Surrogate-model predictions

Crystal	Theory	Remark	W_sep [J/m2]
fcc Ni(110)/tetragonal KInTe₂(100) interface	surrogate r2SCAN+rVV10	this method failed a lab check: work of separation	1.7
P-3m1 Ta2C(0001) on P6/mmm YGa2(10-11)	surrogate r2SCAN+rVV10	-	3.6
R-3c Ti2O3(11-20) on F-43m ZrCoBi(110)	surrogate r2SCAN+rVV10	this method failed a lab check: work of separation	1.6
hexagonal Hf₂S(0001)/orthorhombic ZrSi(001) interface	surrogate r2SCAN+rVV10	-	3.3